Estimates for ideal, clean interfaces

According to ML-estimated r²SCAN+rVV10, a c-BN(100)/K₃AuO(100) stack has a work of separation of 1.42 J/m2. At the ML-estimated r²SCAN+rVV10 level, a B₁₃C₂(0001)/orthorhombic BaTiO₃(100) stack (remark: this method failed a lab check: work of separation) shows a work of separation of 2.59 J/m2.